Estimates, from a fitted model

For each compound: ML-estimated lattice constant a [Å]; ML-estimated ΔH_f [eV/atom]
P6322 SrAlInO4 | 5.61 -2.82
rhombohedral LiS2Y (R-3m, #166) | 3.95 -2.13
Im-3m Y4Ga6FeGe6 | 7.3 -0.58
R-3m NiBi4 | 6.7 0.00
cubic Co2O7Ta2 (Fd-3m, #227) | 6.5 -2.42
P63 BaGdBe2O3F3 | 6.24 -3.71
cubic Ba8Cu6.5Ge39.5 (Pm-3n, #223) | 10.3 -0.32
cubic Lu3O7Ta (Fm-3m, #225) | 7.6 -3.67
cubic SiZn (P213, #198) | 6.02 -0.01
cubic AgMgNi2 (Fm-3m, #225) | 5.41 -0.06
cubic Ce0.6Nd0.4O1.9 (Fm-3m, #225) | 5.51 -3.76
I4/mmm CaFe0.86Si2Rh1.14 | 4.13 -0.73
P4/mbm RbAg2SiF7 | 8.1 -2.58
Fm-3m Pb0.245Ge0.105Sn0.35In0.3Te | 7.2 -0.34
hexagonal CaO9SnTi3 (P-6c2, #188) | 7.1 -3.03
tetragonal Ag8BaP4 (I4/m, #87) | 10.8 -0.21
tetragonal Al8LuMn4 (I4/mmm, #139) | 8.8 -0.32
cubic Yb0.94Fe4Mg1.207Sn10.863 (Im-3, #204) | 8.5 -0.16
tetragonal Bi2BrLaO4 (P4/mmm, #123) | 3.93 -2.11
F-43m CdPdRu | 4.26 -0.02
cubic GaNP3 (Pm-3m, #221) | 5.38 -0.18
cubic OPd2Ti4 (Fd-3m, #227) | 12.0 -1.19
R-3m Rb2NaBF6 | 8.5 -3.19
rhombohedral Fe4NbO12Ru3 (R-3m, #166) | 6.17 -1.66
P63/mmc Ba5Ru2Br2O9 | 5.37 -2.36
P4/nmm EuMnPO | 3.90 -1.94
tetragonal Ag2Ba2O2Se2Zn (I4/mmm, #139) | 4.29 -1.61
R-3m BaMgO2 | 4.42 -2.94
trigonal Mn3Se6Si2 (P-31c, #163) | 6.6 -0.70
hexagonal NbZr0.2Mn1.8 (P63/mmc, #194) | 5.61 -0.18
tetragonal Ca2Co2Cu2Eu3O12 (I4/mmm, #139) | 4.19 -2.38
tetragonal MoOSTb (P4/nmm, #129) | 3.68 -2.13